ML-HSE predicts that a Si substitutional on Ga in Ba2 Ga1 Te5 Y1 (Cmc21) (remark: further charges may be stable) has a trap level Et − Ev (+/0) of 0.81 eV.